Please note that all values here are machine-learned estimates of the indicated method's results, not actual calculations or measurements. Some random noise has been added.

At the ML-predicted r2SCAN+rVV10 level, the relaxed film-substrate work of separation for Co(0001) bonded to Ti-ended tetragonal perovskite-type PbTiO3(100) with an amount of O equivalent to 0.08 ML in between (remark: this method failed a lab check: a work of adhesion's change between two substrates) is 1.26 J/m².
Estimated film-substrate work of separation (including relaxation, with the impurity remaining on the surface where it is more stable) for In(101) in contact with baddeleyite-type ZrO2(001) across an interface containing an amount of B equivalent to 0.40 ML (remark: this method failed a lab check: a work of adhesion's change between two substrates) (ML-predicted r2SCAN+rVV10): about 0.3 J/m2.
ML-predicted r2SCAN puts the impurity-modified work of separation for BaO-ended BaTiO3(001) (cubic perovskite structure) covered first with O at 0.17 monolayer coverage and then with Nb(110) (remark: not checked against measurements) at 0.71 J/m².
Question: For Sn(100)/Pd2Si(11-21) (Fe2P structure) with O at an areal density of 7.5 nm^-2 between film and substrate (remark: this method has passed no lab check, and failed one on pairs that react), what is the interfacial work of separation (both surfaces relaxed, impurity retained by the one that binds it more strongly) in ML-predicted r2SCAN+rVV10? Answer: 1.5 J/m2.
The relaxed work of adhesion that ML-predicted r2SCAN+rVV10 assigns to Ga(010) in contact with B-type pentoxide-type Nb2O5(111) across an interface containing C at 1 monolayer coverage (remark: this method failed a lab check: a work of adhesion's change between two substrates) is 0.70 J/m².
With exchange and correlation described by ML-predicted r2SCAN+rVV10, the interfacial work of separation (both surfaces relaxed, impurity retained by the one that binds it more strongly) for the Ir(001)/Ta2O5(110) (B-type pentoxide structure) interface after the addition of 1.2e15 atoms/cm² of Ti (remark: this method failed a lab check: a work of adhesion's change between two substrates) is 3.3 J/m2.
Modelling the Sn(100)/CuAl2-type Ni2B(101) interface with B at an areal density of 7.5 nm^-2 (remark: this method has passed no lab check, and failed one on pairs that react) with ML-predicted r2SCAN+rVV10, one finds that the relaxed film-substrate work of separation is 1.5 J/m².
The ML-predicted r2SCAN value of the relaxed film-substrate work of separation for NiAl(110) on ζ-Fe2N-type Mo2C(111) with 1.1e15 atoms/cm² of N between them (remark: not checked against measurements) is 1.9 J/m².
If ML-predicted r2SCAN is used for Ru(0001) on NbC(001) (rock salt structure) with S at a dose of 2.9e14 cm^-2 between them (remark: not checked against measurements), the resulting relaxed separation work is about 1.1 J/m².
The film-substrate work of separation (including relaxation, with the impurity remaining on the surface where it is more stable) obtained with ML-predicted r2SCAN for the interface between Cu(111) and B-ended Mo2B(001) (CuAl2 structure) containing S at 1/4 monolayer coverage (remark: not checked against measurements) is 0.9 J/m².
If you need the interfacial work of separation for Bi(0001) bonded to HfO2(110) (polar orthorhombic hafnia structure) with C at an areal density of 9.6 nm^-2 in between (remark: this method failed a lab check: a work of adhesion's change between two substrates), ML-predicted r2SCAN+rVV10 gives 0.3 J/m².
ML-predicted r2SCAN | MoSi2(001) (molybdenum disilicide structure) covered first with H at an areal density of 2.0 nm^-2 and then with Cu(001) (remark: not checked against measurements) | relaxed separation work (lower of the values for leaving the impurity on the film or on the substrate) | 2.58 J/m2
The ML-predicted r2SCAN+rVV10 value of the relaxed work of separation (cost per unit area of detaching the film, with the impurity on the more favourable face) for Al-ended Ti2AlC(0001) (211 MAX structure) coated with NiAl(110), with 9.0 C atoms per square nanometre at the boundary (remark: this method has passed no lab check, and failed one on pairs that react) is 2.20 J/m².
